Crystal & Functional & Valence band lineup (ScPO$_4$ measured from Ge) [eV] \\
\hline
ScPO$_4$ (100) [I4$_1$/amd]/Ge (111) [Fd-3m] heterostructure & ML-r2SCAN+rVV10 with HSE06 band edges & -4.6 \\